Estimates, from a fitted model

ML-estimated energy gap [eV]
KNbAg2ICl11 is 1.95
HgPtBr is 1.56
CdHgTe2 is 0.38
BaSe2Te is 1.27
Sc2ZnSe1.18S2.82 is 1.84
Sr2YPO6 is 6.11
Na2SeO2.4S0.6 is 3.78
Cs4SnI6 is 3.06